The numbers that follow are not calculations or measurements: all are machine-learned estimates of what the specified method would give. Some random noise has been added.

According to ML-predicted HSE06, the pair binding strength (energy by which the neutral pair lies below its separate neutral constituents) for C at a site normally held by O and the Nb interstitial in adjacent positions in the α-quartz SiO2 lattice equals about 6.67 eV.
The energy of segregation (dopant at the optimal interface site minus dopant in the semiconductor) for one Zn atom in place of a host Si atom at the boundary between Si(001) and a film of LaC2 (remark: an idealized interface), according to ML-predicted r2SCAN, is -1.62 eV.
When the 1NN complex of B at a site normally held by Ge with a single Ni interstitial in Ge (remark: all defects neutral) is treated with ML-predicted HSE06, the defect-pair binding energy is 1.0 eV.
With ML-predicted r2SCAN, the best-site segregation energy (interface minus semiconductor interior) for the GdSi2/Ge(001) interface with substitutional Al on the Ge site (remark: an idealized interface) is -0.44 eV.
Result for a defect pair in zinc-blende GaAs with the Pd interstitial next to C substituting for As, ML-predicted HSE06 level, neutral-pair binding energy (positive when the pair is more stable than its separate neutral parts): 1.02 eV.
The entry for Sn(100) on C49-type TiSi2(010) with an amount of F equivalent to 1.25 ML between them (remark: this method has passed no lab check, and failed one on pairs that react) records the ML-predicted r2SCAN+rVV10 interfacial work of separation as about 0.5 J/m2.
With exchange and correlation described by ML-predicted HSE06, the complex binding energy (sum of the two neutral formation energies minus that of the neutral pair) for As occupying one Si site in the first coordination shell of a single Br atom replacing Si in SiGe (F-43m) is 1.0 eV.
With the ML-predicted HSE06 functional, the neutral binding energy (referenced to the two isolated neutral defects, positive if pairing is favoured) for the first-neighbour pair formed by one Pt atom in place of a host Ge atom and the Ge monovacancy in SiGe, ordered as zinc blende (the real alloy is random) works out to about 1.85 eV.
ML-predicted r2SCAN | Be(0001) on Ti-ended aluminium diboride-type TiB2(0001) with 4.7e14 S atoms per square centimetre where the two meet (remark: not checked against measurements) | relaxed film-substrate work of separation | 0.6 J/m²
Modelling one Bi atom in place of a host Si atom at the interface between amorphous Si0.7Ge0.3O2 and Si(001) (remark: an idealized interface; a learned potential made the glass) with ML-predicted r2SCAN, one finds that the dopant segregation energy is about -0.83 eV.
